Estimated by a model fitted to DFT

## monoclinic HfO2 in P21/c, Mg on Hf's site next to interstitial Cr
ML-HSE results
remark: shallow levels aren't counted
ε(2−/−) − Ev: 4.42 eV